Surrogate-model predictions

Q: What does estimated r²SCAN give for interstitial Co (Co_i) diffusion in GaP (gallium phosphide) (space group F-43m) (zinc-blende, charge state 0)?
A: The migration barrier is 0.4 eV.

Q: What does surrogate HSE06 give for the Zn_Al–La_Al center in zinc-blende aluminum arsenide (space group F-43m) (remark: shallow levels aren't counted)?
A: The transition level above valence band (0/-1) is 0.11 eV.

Q: What does ML-predicted r²SCAN give for interstitial Co (Co_i) diffusion in InGaZnO4 (IGZO) (space group P2/m) (ordered crystalline, charge state +3)?
A: The migration barrier is 1.28 eV.

Q: What does ML-predicted HSE06 give for the Re_Hf–Ca_Hf center in baddeleyite-type hafnia (remark: shallow levels aren't counted)?
A: The transition level above valence band (-2/-3) is 5.31 eV.

Task: estimate the ML-estimated HSE06 result for As on O's site next to Y on Sn's site in alpha-SnO (space group P4/nmm).
Answer: binding energy (positive if they attract) (As_O(-1) + Y_Sn(+1) → As_O–Y_Sn(0)) 0.34 eV

Task: estimate the ML-estimated HSE06 result for the Ni_i–Cu_Ca center in α-calcium fluoride.
Answer: binding energy (positive if they attract) (Cu_Ca(-1) + Ni_i(0) → Cu_Ca–Ni_i(-1)) 1.21 eV

Q: What does ML-HSE06 give for the Vac_Zr–Si_O center in monoclinic zirconium dioxide (remark: shallow levels aren't counted)?
A: The transition level above valence band (+2/0) is 2.79 eV.

Task: estimate the ML-estimated HSE06 result for the Sc_Si–As_C center in 4H-silicon carbide (space group P6_3mc) (remark: shallow levels aren't counted).
Answer: transition level above valence band (+1/0) 0.36 eV

Task: estimate the estimated HSE06 result for N on O's site next to N on O's site in hexagonal La2O3 (space group P-3m1).
Answer: binding energy (positive if they attract) (between neutral defects) 0.68 eV

Task: estimate the ML-estimated HSE06 result for the C_i–Ti_Al center in alpha-aluminum oxide (space group R-3c) (remark: shallow levels aren't counted).
Answer: transition level above valence band (0/-1) 4.7 eV

Task: estimate the ML-estimated HSE06 result for S on P's site next to interstitial Co in zinc-blende InP (space group F-43m) (remark: shallow levels aren't counted).
Answer: transition level above valence band (+2/0) 1.34 eV

Task: estimate the surrogate HSE06 result for F on O's site next to Ti on Ge's site in alpha-quartz GeO2 (space group P3121) (remark: shallow levels aren't counted).
Answer: transition level below conduction band (+1/-1) 1.18 eV

Q: What does ML-estimated HSE06 give for the Zr_W–Y_W center in 2H-tungsten disulfide (space group P6_3/mmc)?
A: The binding energy (positive if they attract) (Y_W(0) + Zr_W(0) → Y_W–Zr_W(0)) is 0.58 eV.

Q: What does estimated HSE06 give for the C_i–Mo_Si center in diamond cubic silicon?
A: The binding energy (positive if they attract) (Mo_Si(0) + C_i(0) → Mo_Si–C_i(0)) is 1.58 eV.

Q: What does estimated HSE06 give for the Vac_O–Ta_Be center in wurtzite beryllium oxide (remark: shallow levels aren't counted)?
A: The transition level above valence band (-2/-3) is 8.04 eV.

Task: estimate the ML-predicted HSE06 result for the K_i–Se_O center in HfZrO4 (HZO) (space group Pc) (long-range-ordered alloy) (remark: shallow levels aren't counted).
Answer: transition level above valence band (+1/-1) 5.17 eV